Machine-learning estimates, not calculations

When indium replacing a gallium atom paired with a vacancy on the gallium site in wurtzite GaN is calculated with estimated HSE06 (remark: shallow levels aren't counted), the transition level above valence band (+1/0) is 0.69 eV. We ran ML-HSE06 on Ti substituting for Y directly beside Hf at a site normally held by Y in bixbyite Y2O3 (remark: shallow levels aren't counted) and found that its transition level for -1/-2 relative to the VBM is 5.66 eV. We ran ML-estimated HSE06 on tungsten in place of one aluminum atom next to zirconium at an aluminum site in wurtzite AlN in P63mc and found that its energy gain upon W_Al(0) + Zr_Al(0) → W_Al–Zr_Al(0) is 1.09 eV. When In substituting for Hf paired with Zr at a Hf site in HfO2 in Pca21 is calculated with ML-HSE06, the binding energy for In_Hf(-1) + Zr_Hf(0) → In_Hf–Zr_Hf(-1) is 0.01 eV. When Sr on the La sublattice immediately neighbouring substitutional Te on the O site in A-type La2O3 is calculated with ML-estimated HSE06 (remark: shallow levels aren't counted), the energy of the +5/+3 transition above the valence band top is 0.97 eV. When a Fe atom occupying a Si site beside C in place of one O atom in alpha-quartz SiO2 in P3221 is calculated with ML-estimated HSE06, the binding energy of the complex formed via C_O(+2) + Fe_Si(+1) → C_O–Fe_Si(+3) is 2.83 eV. When Ca on La's site next to interstitial C in rhombohedral LaAlO3 is calculated with ML-estimated HSE06, the binding energy (positive if they attract) (Ca_La(-1) + C_i(+1) → Ca_La–C_i(0)) is 0.67 eV. When an extra, interstitial fluorine atom beside a Te_O substitution in m-ZrO2 is calculated with surrogate HSE06, the pair binding energy (Te_O(+2) + F_i(-1) → Te_O–F_i(+1)) is 1.8 eV. When a complex of P on the Si site and a Mn interstitial in β-Si3N4 is calculated with surrogate HSE06, the binding energy (positive if they attract) (P_Si(+1) + Mn_i(+1) → P_Si–Mn_i(+2)) is -0.33 eV. When vacancy-mediated Cu_C (V_C partner) with charge +1 in SiC (4H) is calculated with ML-predicted HSE06, the long-range migration barrier is 3.81 eV. When the Sn_Ga substitutional defect paired with Co at an interstitial site at nearest-neighbour distance in InGaZnO4 in P2/m (an ordered alloy) is calculated with ML-HSE06 (remark: shallow levels aren't counted), the ε(+3/+2) above the valence band maximum is 1.37 eV. We ran ML-estimated HSE06 on chlorine replacing an oxygen atom paired with zinc substituting for tin in rutile SnO2 and found that its fixed-charge binding energy (q = +3) is 1.6 eV. We ran ML-estimated HSE06 on a H atom at an interstitial site beside a Mn atom occupying an In site in zinc-blende InP and found that its complex binding energy with E_F at the conduction band's bottom is 0.81 eV. When Lu hopping via vacancies in Si in Fd-3m (diamond-cubic, on Si's site, paired with a vacancy of Si, charge +1) is calculated with estimated r2SCAN, the activation energy for migration is 2.58 eV. We ran estimated HSE06 on the Mo_Ga-N_O complex in beta-Ga2O3 in C2/m (remark: shallow levels aren't counted) and found that its energy of the +4/+2 transition below the conduction band bottom is 3.68 eV. We ran estimated HSE06 on a nearest-neighbor pair of a vacant Sc site and substitutional Nb on the Sc sublattice in bixbyite Sc2O3 (remark: shallow levels aren't counted) and found that its -1/-2 thermodynamic level (from VBM) is 4.55 eV. We ran ML-HSE06 on As on O's site next to Mg on Hf's site in Hf0.5Zr0.5O2 in hafnia's polar orthorhombic form, with Hf and Zr in alternate (001) planes and found that its Fermi-level-dependent binding energy at the conduction band's bottom is -0.2 eV. We ran ML-HSE06 on a Mg atom occupying a Ge site next to Si in place of one Ge atom in diamond-cubic Ge and found that its binding energy for Mg_Ge(-2) + Si_Ge(0) → Mg_Ge–Si_Ge(-2) is -0.03 eV. When Ti on interstitial sites with charge +4 in wurtzite ZnO is calculated with estimated r2SCAN, the hopping barrier for long-range diffusion is 1.39 eV. When Cr in interstitial configuration carrying total charge +1 in bulk 2H-WS2 is calculated with estimated r2SCAN, the activation energy for migration is 0.96 eV. When the nearest-neighbour pair of an extra Cu atom between lattice sites and the C-on-O substitution in tetragonal SrTiO3 is calculated with estimated HSE06, the binding energy (positive if they attract) (between neutral defects) is 1.32 eV. We ran ML-HSE06 on substitutional Ca on the B sublattice next to F on the N site in cubic BN and found that its binding energy (positive if they attract) (Ca_B(-1) + F_N(0) → Ca_B–F_N(-1)) is 2.46 eV. When a Ti atom occupying a Ga site next to a Na interstitial in In0.5Ga0.5As, with In and Ga in alternate (001) planes (the real alloy is mostly random) is calculated with surrogate HSE06, the binding energy (attraction positive) for Ti_Ga(+1) + Na_i(+1) → Ti_Ga–Na_i(+2) is -0.27 eV. We ran ML-HSE06 on Se(i) in the 0 charge state in rhombohedral LiTaO3 and found that its migration barrier is 0.78 eV.